Output of a DFT surrogate for real and hypothetical materials (not calculations):

Compound	Space group	Theory	Largest spin moment within a sphere [μB]
CeCaCrO4	I4mm	ML-r²SCAN+U	2.35
CoNiGe	P6_3/mmc	ML-r2SCAN	1.52
La2Ni5Bi3Pd5O20	Ima2	ML-r²SCAN+U	1.60
CaMo4S12	P1	ML-r²SCAN+U	0.76
Ca2InRuS6	C2/m	ML-r2SCAN	1.17
MoAs2PPd11	P-43m	ML-r2SCAN	1.44
Li3Fe(InSe3)2	Pmc2_1	ML-r²SCAN+U	3.77
MgNiSc4O8	R3m	ML-r²SCAN+U	1.72